Surrogate-model predictions

{"compound": "Pmmn CuTe (001) deposited on P-3m1 TiSe2 (0001)", "method": "estimated r²SCAN+rVV10", "work of separation [J/m2]": 0.34}